Compound & Theory & Remark & Hole barrier from the first layer into the second [eV] \\
\hline
In0.1875Al0.1875Ga0.625As0.5Sb0.5/ZnS0.5625Se0.4375 on InP(001) & ML-HSE06 with spin–orbit coupling & this method failed a lab check & 1.27 \\
Hg0.125Cd0.875S/AlAs0.6875P0.3125 heterostructure, strained to InP (001) & ML-HSE06 with spin–orbit coupling & this method failed a lab check & -0.91 \\
InAs0.9375Sb0.0625/In0.625Ga0.375As heterostructure, strained to InAs (001) & ML-HSE06 with spin–orbit coupling & this method failed a lab check & -0.04 \\
Al0.25Ga0.75As0.5Sb0.5/Hg0.4375Mg0.5625S0.1875Se0.8125 heterostructure, strained to GaAs (001) & ML-HSE06 with spin–orbit coupling & this method failed a lab check & 1.35 \\
In0.375Al0.25Ga0.375As/AlP0.0625Sb0.9375 heterostructure, strained to InP (001) & ML-HSE06 with spin–orbit coupling & this method failed a lab check & -0.48 \\
GaAs/Al0.0625Ga0.9375As on InP(001) & ML-HSE06 with spin–orbit coupling & this method failed a lab check & 0.03 \\
AlSb/Al0.5625Ga0.4375As0.3125Sb0.6875 heterostructure, strained to InP (001) & ML-HSE06 with spin–orbit coupling & this method failed a lab check & 0.07 \\
Hg0.6875Zn0.3125Te/MgTe heterostructure, strained to CdTe (001) & ML-HSE06 with spin–orbit coupling & this method failed a lab check & 1.05 \\
In0.375Ga0.625As/Al0.375Ga0.625As0.625P0.375 heterostructure, strained to GaAs (001) & ML-HSE06 with spin–orbit coupling & this method failed a lab check & 0.48 \\
GaAs0.0625Sb0.9375/InP heterostructure, strained to AlAs0.875Sb0.125 (110) & ML-HSE06 with spin–orbit coupling & this method failed a lab check & 1.29 \\
In0.5Al0.125Ga0.375As0.6875P0.3125/In0.625Al0.25Ga0.125P on GaAs(001) & ML-HSE06 with spin–orbit coupling & this method failed a lab check & 0.50 \\
ZnO/Mg0.1875Zn0.8125O on AlN(0001) & ML-HSE06 with spin–orbit coupling & this method failed a lab check & 0.16 \\
GaAs0.1875Sb0.8125/In0.5Al0.5As0.9375Sb0.0625 heterostructure, strained to GaSb (110) & ML-HSE06 with spin–orbit coupling & this method failed a lab check & 0.62 \\
GaAs0.1875Sb0.8125/In0.8125Al0.1875P heterostructure, strained to AlP (110) & ML-HSE06 with spin–orbit coupling & this method failed a lab check & 1.43 \\
MgS0.4375Se0.5625/Hg0.0625Zn0.9375Se0.875Te0.125 heterostructure, strained to MgS0.5Se0.375Te0.125 (001) & ML-HSE06 with spin–orbit coupling & this method failed a lab check & -1.35 \\
In0.8125Ga0.1875P/In0.8125Al0.1875P heterostructure, strained to InP (001) & ML-HSE06 with spin–orbit coupling & this method failed a lab check & 0.11 \\